1. AlHo2 (space group P6_3/mmc): ML-r²SCAN elastic constant (C44) 34.4 GPa
2. La3Sr4Ir4 (space group C2): ML-r²SCAN elastic constant (C44) 19.4 GPa
3. Ga2VSr17N7 (space group C2/m): ML-r²SCAN+rVV10 elastic constant (C44) 16.0 GPa
4. BaTiP2O8 (space group P-3m1): ML-r²SCAN elastic constant (C44) 45.4 GPa
5. LaRh2SnSb (space group P4/nmm): ML-r²SCAN elastic constant (C44) 45.3 GPa
6. ThS (space group Pnma): ML-r²SCAN elastic constant (C44) 49.9 GPa
7. BaAs2S4 (space group P-4m2): ML-r²SCAN+rVV10 elastic constant (C44) 13.5 GPa
8. Ga4PtSc (space group Cmcm): ML-r²SCAN elastic constant (C44) 41.0 GPa
9. Au2YSi2 (space group I4/mmm): ML-r²SCAN elastic constant (C44) 62.7 GPa
10. HfLa2O5 (space group C2/c): ML-r²SCAN elastic constant (C44) 61.4 GPa
11. SnAlCa2 (space group P2_1/m): ML-r²SCAN elastic constant (C44) 31.8 GPa
12. MnAgOTe (space group P4/nmm): ML-r²SCAN elastic constant (C44) 14.7 GPa
13. ReF7 (space group P-1): ML-r²SCAN+rVV10 elastic constant (C44) 10.6 GPa
14. MgBeSiS4 (space group I-4): ML-r²SCAN+rVV10 elastic constant (C44) 38.0 GPa
15. IrCo4Mo (space group F-43m): ML-r²SCAN elastic constant (C44) 122.0 GPa
16. LiAl8Cu3Au4S16 (space group I-42m): ML-r²SCAN elastic constant (C44) 31.4 GPa